Estimates, from a fitted model

Each compound, then its ML-estimated unit-cell parameter c [Å]
NiFeRb2O4 (space group R-3m, #166) = 16.12
Er2SnRu2 (space group P4/mbm) = 4.602
BiSClO3 (space group P4/nmm, #129) = 8.04
SrAl0.08Ga1.92H2 (space group P-3m1, #164) = 5.07
Pb4Si3Ir7 (space group P63/m, #176) = 5.94
K2MgO2 (space group I4/mmm) = 9.03
RbInS2O8 (space group P-3, #147) = 10.26
CrCsO2 (space group P63/mmc, #194) = 13.59
EuFe2Ge2 (space group I4/mmm, #139) = 11.51
PtFeSrN2 (space group I4/mmm, #139) = 9.60
Mo0.768Ti0.032B1.82C0.18 (space group P6/mmm, #191) = 6.45
GaFeNd3O7 (space group P63, #173) = 7.13
Nd2O2Fe2OS2 (space group I4/mmm, #139) = 17.49
Sn4.92Pd0.95Au3.98Rh0.15 (space group P63/mmc, #194) = 9.68
Sn10Ru2Eu (space group P42/nnm, #134) = 9.06
GeBH3CNCl3 (space group R3c) = 11.94
CoRbP3O9 (space group P-6c2, #188) = 11.50
FeKF6 (space group P-4c2, #116) = 8.10
NiRbI3 (space group P63/mmc, #194) = 7.73
Hf4MnGd2P (space group I4/mcm) = 7.67
Ba2PtO2Cl2 (space group I4/mmm) = 16.12
FeLiS2 (space group I-42d) = 9.14
IrMn3Ba4O12 (space group R-3m, #166) = 23.52
FeNi2ZnO4F (space group I4/mcm, #140) = 9.49
SrCo0.46Ni1.54As2 (space group I4/mmm) = 11.52
Mn2Er2Se2O5 (space group I4/mmm, #139) = 13.26
PbBe2Rb2F8 (space group R-3m, #166) = 18.92
Tc3CeSr4O12 (space group R-3m, #166) = 18.09
Cd0.0051Fe0.1649ZrSe2 (space group P-3m1) = 9.52
SrPr2GeO5 (space group P4/mbm) = 7.97
YIO (space group P4/nmm) = 9.55
PtZnCa3Se6 (space group R-3c, #167) = 10.30